formula	symmetry	system	theory	upper cut-off frequency enclosing 90% of the integrated spectral thermal conductivity κ(ω) [cm^-1]
melilite-type Ba2ZnGe2OS6	-	at 300 K	ML-r2SCAN	70.7
NiPt(BO3)2	R-3	at 300 K	ML-r2SCAN	183
Sr2ErBiO6	P21/c	at 300 K	ML-r2SCAN	144
SrSnOSe	Pnma	at 300 K	ML-r2SCAN+rVV10	113